Machine-learning estimates, not calculations

## Ru(10-11)/Ag3Sn(001) interface
ML-predicted r²SCAN+rVV10 results
interface separation energy: 3.21 J/m²

## TiAl(101)/AlB2-type YSi2(10-10) interface
ML-predicted r²SCAN+rVV10 results
interface separation energy: 2.55 J/m²